Machine-learning estimates, not calculations

monoclinic hafnium oxide (P2₁/c), pair made of boron on the hafnium site and aluminum on the hafnium site by ML-hybrid DFT (HSE06) (remark: shallow levels aren't counted) => E(0/2−) - E_VBM 1.51 eV